ML estimates for known or invented materials:

ML-hybrid DFT (HSE06) run on PdSrO5 (#15) finished: predicted energy band gap = 1.64 eV
ML-DD-r²SCANH with spin-orbit coupling run on Ge2OF2 (#12) finished: predicted energy band gap = 5.21 eV
ML-hybrid DFT (HSE06) run on Gd3Al5O12 (Ia-3d) finished: predicted energy band gap = 6.00 eV
ML-DD-r²SCANH run on Na2Pb2MgO6 (P-1) finished: predicted energy band gap = 3.31 eV
ML-hybrid DFT (HSE06) run on NiIn15Se16S8 (Cm) finished: predicted energy band gap = 1.47 eV
ML-hybrid DFT (HSE06) run on CsVPSe5 (C2/m) finished: predicted energy band gap = 1.36 eV
ML-hybrid DFT (HSE06) run on Ga2Sr3As4 (#15) finished: predicted energy band gap = 1.38 eV
ML-hybrid DFT (HSE06) run on Ag4Mg3Li2Te6 (#2) finished: predicted energy band gap = 1.94 eV
ML-PBE0 run on PtF2 (#225) finished: predicted energy band gap = 3.60 eV
ML-hybrid DFT (HSE06) run on ordered Cs0.5Rb0.5Na2Sb (#25) finished: predicted energy band gap = 0.89 eV
ML-hybrid DFT (HSE06) run on Ga8RaGe4S9 (#1) finished: predicted energy band gap = 2.03 eV
ML-GW (G0W0 from r²SCAN) run on Cu4Lu4O9 (#11) finished: predicted energy band gap = 1.63 eV
ML-hybrid DFT (HSE06) run on K3SrLi3Ni2O6 (R-3m) finished: predicted energy band gap = 3.93 eV
ML-hybrid DFT (HSE06) run on FeZn3ZrSe5 (#156) finished: predicted energy band gap = 1.20 eV
ML-hybrid DFT (HSE06) run on SnAlPtIrZr2Li2 (#9) finished: predicted energy band gap = 1.74 eV
ML-hybrid DFT (HSE06) run on NpFr3F6 (#174) finished: predicted energy band gap = 2.52 eV